Estimates, from a fitted model

# ML-estimated ionisation potential [eV]; ML-estimated rigidity modulus [GPa]; ML-estimated indentation hardness [GPa]
Zn1.73Sn0.27N2 is 5.57 73 7.9